HfSn$_{2}$O$_{6}$(11$\bar{1}$) surface (C2/c, No. 15) / ML-DFT-r2SCAN / occupied surface-state energy relative to the VBM: 0.378 eV